Formula & Symmetry & Method & Ordinary-ray index of refraction at a wavelength of 589 nm \\
\hline
trigonal F12MoNa5Ni & P3 & ML-r²SCAN+U shifted to the HSE06 gap & 1.52 \\
rhombohedral Ba3O9W2 & R-3m & ML-r²SCAN shifted to the HSE06 gap & 2.16 \\
tetragonal In2Se4Zn & I-4 & ML-r²SCAN+rVV10 shifted to the HSE06 gap & 2.89 \\
trigonal Br7IZr3 & P3m1 & ML-r²SCAN+rVV10 shifted to the HSE06 gap & 2.63 \\
trigonal Cs2F6Zr & P321 & ML-r²SCAN shifted to the HSE06 gap & 1.49 \\
rhombohedral CrFe3O24Sb2V6 & R3 & ML-r²SCAN+U shifted to the HSE06 gap & 2.35 \\
CsBrF4 & I4/mcm & ML-r²SCAN shifted to the HSE06 gap & 1.58 \\
trigonal F6HgTlW & P-31c & ML-r²SCAN+U shifted to the HSE06 gap & 1.82 \\
rhombohedral K3Na3O6U & R-3m & ML-r²SCAN shifted to the HSE06 gap with spin–orbit coupling & 1.75 \\
rhombohedral Ba3Dy4O9 & R32 & ML-r²SCAN shifted to the HSE06 gap & 1.97 \\
rhombohedral Na4S8Sc3W & R3m & ML-r²SCAN shifted to the HSE06 gap & 2.92 \\
trigonal As2CsKPb2 & P3m1 & ML-r²SCAN+rVV10 shifted to the HSE06 gap & 4.14 \\
rhombohedral BrCd2Cl2I & R3m & ML-r²SCAN+U+rVV10 shifted to the HSE06 gap & 2.06 \\
tetragonal BaLa2O4 & I422 & ML-r²SCAN+rVV10 shifted to the HSE06 gap & 2.03 \\
hexagonal F9Fe2K3 & P6_3/mmc & ML-r²SCAN+U+rVV10 shifted to the HSE06 gap & 1.49 \\
Sr2AlO3F & P4/nmm & ML-r²SCAN shifted to the HSE06 gap & 1.75 \\
PbFCl-type FISr & - & ML-r²SCAN+rVV10 shifted to the HSE06 gap & 1.94 \\
tetragonal La2O5Te2Zr2 & I4/mmm & ML-r²SCAN shifted to the HSE06 gap with spin–orbit coupling & 2.70 \\
trigonal AlCuF6Li & P-31c & ML-r²SCAN shifted to the HSE06 gap & 1.44 \\
Rb2Gd2Te3Se & P3m1 & ML-r²SCAN+rVV10 shifted to the HSE06 gap & 2.87 \\
rhombohedral Fe3Mn2O24P6Ta & R3 & ML-r²SCAN+U shifted to the HSE06 gap & 1.81 \\
tetragonal AuLi2TaTe4 & P-42m & ML-r²SCAN shifted to the HSE06 gap with spin–orbit coupling & 3.16 \\
tetragonal BiGaPd2Ti2 & I-42d & ML-r²SCAN shifted to the HSE06 gap & 4.93 \\
rhombohedral Br6Na2Pt & R-3 & ML-r²SCAN shifted to the HSE06 gap with spin–orbit coupling & 2.36 \\
rhombohedral LiO2Sc & R-3m & ML-r²SCAN shifted to the HSE06 gap & 1.95 \\
tetragonal La2O5Re & I4/m & ML-r²SCAN shifted to the HSE06 gap & 2.40 \\
tetragonal AgInMg2Se4 & I-42m & ML-r²SCAN+rVV10 shifted to the HSE06 gap & 2.58 \\
tetragonal Hf2InO8Ta & I-4m2 & ML-r²SCAN shifted to the HSE06 gap & 2.15 \\
tetragonal F6FeLiSb & P4_2nm & ML-r²SCAN+U shifted to the HSE06 gap & 1.66 \\
trigonal B2Ca2CoO6 & P-3 & ML-r²SCAN+rVV10 shifted to the HSE06 gap & 1.79 \\
rhombohedral K2O12Te3V & R-3m & ML-r²SCAN shifted to the HSE06 gap & 1.96 \\